Task: estimate the ML-HSE result for GaSiTeSe glass (atomic ratio Ga:Si:Te:Se = 9:22:42:27) (remark: a learned potential made the glass).
Answer: estimated bandgap energy with band tails omitted 1.89 eV

Q: What does ML-r2SCAN+D3 give for amorphous Si26Ga11Se63 (remark: a learned potential made the glass)?
A: The estimated bandgap energy with band tails omitted is 2.17 eV.

Q: What does ML-HSE give for GaTeSe glass (atomic ratio Ga:Te:Se = 6:82:12) (remark: a learned potential made the glass)?
A: The estimated bandgap energy with band tails omitted is 1.17 eV.

Q: What does ML-r²SCAN give for amorphous Te50La26Pd24 oxide (remark: a learned potential made the glass)?
A: The estimated band gap including tail states is 2.36 eV.

Q: What does ML-HSE give for amorphous Ga31Si13Se56 (remark: a learned potential made the glass)?
A: The estimated bandgap energy with band tails omitted is 2.58 eV.

Task: estimate the ML-HSE result for amorphous As oxynitride with 23% N (remark: a learned potential made the glass).
Answer: estimated band gap including tail states 3.32 eV

Q: What does ML-r2SCAN+D3 give for amorphous As23Ge12Te54Ga11 (remark: a learned potential made the glass)?
A: The estimated bandgap energy with band tails omitted is 1.05 eV.

Task: estimate the ML-r2SCAN+D3 result for GaSbSeS glass (atomic ratio Ga:Sb:Se:S = 16:27:7:50) (remark: a learned potential made the glass).
Answer: estimated bandgap energy with band tails omitted 1.69 eV